ML estimates (not simulated directly).

Task: estimate the ML-DFT-r2SCAN result for Li4Ca3O5 [R-3m].
Answer: modulus of elasticity in shear 74 GPa

Task: estimate the ML-DFT-r2SCAN result for a crystalline Hf3MoC4 gate electrode on ZrO2 (remark: a learned potential made the glass; this method failed a lab check).
Answer: Φm,eff 4.01 eV

Task: estimate the ML-r2SCAN+rVV10 result for a film of Ru(0001) on ZrO2-ended cubic perovskite-structured BaZrO3(001) (remark: this method failed a lab check).
Answer: work of separation (WoS) 1.43 J m⁻²

Q: What does ML-HSE06 with spin–orbit coupling give for Hg0.5625Mg0.4375Te/Hg0.6875Cd0.3125Te on CdS0.25Te0.75(001) (remark: this method failed a lab check)?
A: The conduction band offset ΔEc (positive if lower in the first layer) is -0.55 eV.

Task: estimate the ML-DFT-r2SCAN result for sodium hexafluoroantimonate(V) [Fm-3m, #225].
Answer: predicted energy gap 6.38 eV

Task: estimate the ML-DFT-r2SCAN result for Na2UZr2S6(11-2) surface [C2/m, #12].
Answer: workfunction 3.55 eV

Task: estimate the ML-HSEsol result for K8Ba7SnTa8Se32 [Pm, #6].
Answer: predicted energy gap 2.18 eV

Task: estimate the ML-r2SCAN+rVV10 result for SnS monolayer supported on V(110).
Answer: unrelaxed work of adhesion 4.72 J m⁻²

Task: estimate the ML-r2SCAN+rVV10 result for Sr5Li2Sb3H3 [Pm, #6].
Answer: effective mass of holes 0.56 m_0

Task: estimate the ML-r2SCAN+rVV10 result for C22H24N2O6 [P-1, #2].
Answer: heat of formation -0.26 eV/atom

Task: estimate the ML-r2SCAN+rVV10 result for CsYS2(10-11) surface [R-3m, #166].
Answer: surface energy σ 0.62 J m⁻²

Q: What does ML-DFT-r2SCAN give for amorphous tin-germanium-arsenic-tellurium (11 at.% Sn, 26 at.% Ge, 3 at.% As and 60 at.% Te) (remark: a learned potential made the glass)?
A: The εs is 33.7.

Task: estimate the ML-r2SCAN+rVV10 with HSE06 band edges result for Fd-3m ZnGa2O4(100)/I-42d KScS2(101).
Answer: valence band offset ΔEv (positive if lower in the substrate) -2.08 eV

Q: What does ML-DFT-r2SCAN give for Li2BeBr4 [Pnma, #62] (remark: without LO-TO splitting)?
A: The highest optical phonon frequency at Γ is 527 cm⁻¹.

Task: estimate the ML-r2SCAN+rVV10 with HSE06 band edges result for I4/mmm MoSi2(001) on Fm-3m CdO(100), fit 2 (remark: this method failed a lab check).
Answer: electron injection barrier -1.05 eV

Q: What does ML-r2SCAN+rVV10 give for LaAgSnTe3 [Cmcm, #63]?
A: The average electron effective mass is 0.44 m_0.

Task: estimate the ML-r2SCAN+rVV10 with HSE06 band edges result for BiOBr monolayer supported on Ti3C2Cl2 (remark: this method failed a lab check).
Answer: electron injection barrier -0.15 eV

Q: What does ML-DFT-r2SCAN give for Sc2Ti3Ga3Co3Ge2Pd7 [P-3m1, #164]?
A: The heat of formation is -0.64 eV/atom.

Task: estimate the ML-r2SCAN+rVV10 result for F-43m SiC(110) on P42/mnm CoF2(100) (remark: this method failed a lab check).
Answer: work of interfacial separation 2.60 J m⁻²

Q: What does an ML model of a dielectric-dependent hybrid with spin–orbit coupling give for PbTiO3/Sr0.5Pb0.5SnO3 on LaInO3(001) (remark: this method failed a lab check)?
A: The conduction band offset ΔEc (positive if lower in the first layer) is 0.25 eV.

Task: estimate the ML-r2SCAN+rVV10 result for amorphous Zr17.8Ge12.2Zn2.8Sr2.1O65 (remark: a learned potential made the glass).
Answer: energy of formation from the elements -2.83 eV/atom

Task: estimate the ML-DFT-r2SCAN result for SnTiO4 [P2/c].
Answer: average electron effective mass 1.66 m_0

Q: What does ML-r2SCAN with HSE06's shift give for amorphous Ti16.4In9Ta8O66.5 (remark: a learned potential made the glass; this method failed a lab check)?
A: The predicted Eg (Tauc) is 4.13 eV.

Task: estimate the ML-PBEsol with spin–orbit coupling result for GaTe3Pb [I4_1md, #109].
Answer: ρ(300 K) 72 micro-ohm cm

Task: estimate the ML-PBEsol with spin–orbit coupling result for SrAs2P [C2/m, #12].
Answer: ρ(300 K) 72 micro-ohm cm

Q: What does ML-DFT-r2SCAN give for a neutral O vacancy in Ca2RuPaO6 [Fm-3m] (O-rich)?
A: The ΔEf is 4.77 eV.

Q: What does ML-DFT-r2SCAN give for a Bi3Ba gate electrode on ZrO2 (remark: a learned potential made the glass; this method failed a lab check)?
A: The Φm,eff is 3.70 eV.

Q: What does ML-r2SCAN+rVV10 with HSE06 band edges give for I41/amd TiO2(101) on R-3m B6As(01-12)?
A: The valence band offset ΔEv (positive if lower in the substrate) is -1.92 eV.

Q: What does ML-r2SCAN+U give for BiMnGeO5 [P31m, #157]?
A: The average electron effective mass is 1.71 m_0.

Task: estimate the ML-HSE06 with spin–orbit coupling result for AlAs0.5P0.5/In0.375Ga0.625As0.3125P0.6875 on Si0.25Ge0.75(001) (remark: this method failed a lab check).
Answer: conduction band offset ΔEc (positive if lower in the first layer) 0.20 eV

Task: estimate the ML-r2SCAN+rVV10 result for Mg3B6As3P5 [P-1, #2].
Answer: effective mass of holes 0.47 m_0

Q: What does ML-r2SCAN, averaged at 300 K, over all directions give for MgZrTeO6 [P-31c, #163]?
A: The average hole effective mass is 4.3 m_0.